Surrogate-model predictions

Task: estimate the ML-estimated r2SCAN result for Bi in interstitial configuration, q = +5 in monoclinic HfO2.
Answer: long-range migration barrier 2.38 eV

Q: What does ML-HSE06 give for substitutional B on the C sublattice paired with a Na_i interstitial in 4H-SiC (space group P63mc)?
A: The pair binding energy at total charge 0 is 0.85 eV.

Q: What does ML-predicted HSE06 give for the 0 state of Mn_int in ZrO2 (space group P21/c) (monoclinic)?
A: The migration barrier is 2.45 eV.

Task: estimate the ML-estimated HSE06 result for a complex of Hf in place of one Ga atom and Mn in place of one Ga atom in hexagonal GaN.
Answer: binding energy of the neutral pair 2.22 eV

Task: estimate the surrogate r2SCAN result for Ga migration by the interstitial mechanism in Al2O3 (space group R-3c) (corundum, charge -1).
Answer: hopping barrier for long-range diffusion 1.72 eV

Q: What does surrogate HSE06 give for a single P atom replacing O and the Li_Ge substitutional defect on neighbouring sites in rutile GeO2?
A: The binding energy (positive if they attract) (Li_Ge(-1) + P_O(+5) → Li_Ge–P_O(+4)) is 7.09 eV.